Within ML-r²SCAN, a HfNb/a-Al2O3 stack, with 4.5 O/nm² at the interface (remark: a learned potential made the glass; this method failed a lab check) is found to have an effective work function of 3.7 eV.
Within ML-r²SCAN, RhIr4TaY2C in #6 is found to have a predicted band gap of 0.0 eV.
a crystalline TiRu/a-HfSiO4 stack was studied in ML-r²SCAN (remark: a learned potential made the glass), where its unrelaxed work of separation equals 2.6 J/m².
ZnCuAgGeP4 in #9 was studied in ML-r²SCAN+rVV10, quasi-harmonic to first order, where its mean linear thermal expansion at 300 K by r2SCAN equals 9 10⁻⁶/K.
SnIn7Ca2 in #115 was studied in ML-r²SCAN, where its predicted band gap equals 0.0 eV.
RbAg2AuS2 in P21 was studied in ML-r²SCAN+rVV10, where its hole mass equals 0.9 m_e.
TiBe3N3 in #187 was studied in ML-r²SCAN, where its formation energy equals -1.3 eV per atom.
Within ML-r²SCAN with HSE06's shift, a-(SiO2)0.649(P2O5)0.27(Nb2O5)0.081 (remark: a learned potential made the glass; this method failed a lab check) is found to have a predicted Tauc gap of 4.6 eV.
Within ML-r²SCAN, Pt3CoZr2Ge4 in #115 is found to have a plasma frequency of 2.8 eV.
Within ML-r²SCAN+rVV10, Sn4RhP2 in #10 is found to have a bulk modulus of 69 GPa.
F_O in SnSrO3 in #62 was studied in ML-r²SCAN with HSE06 band edges (remark: further charges may be stable), where its transition level above valence band (+1/0) equals 3.5 eV.
Within ML-HSE, the (201) surface plane of VNiLiO4 in #62 (from the bulk band edges) is found to have an ionization energy of 8.1 eV.
Within ML-r²SCAN, Na2Ca2Ru3O10 in I4/mmm is found to have a predicted band gap of 0.0 eV.
a-Ge23Sb17Se60 was studied in ML-r²SCAN with HSE06's shift (remark: a learned potential made the glass; this method failed a lab check), where its predicted Tauc gap equals 1.4 eV.
Within ML-r²SCAN+U+rVV10 and HSE06, Ni(H2SiO4)2·2H2O in #14 is found to have a static dielectric constant of 5.0.
Ba2NiPt3Sn4 in P-4m2 was studied in ML-r²SCAN, where its plasma frequency equals 4.1 eV.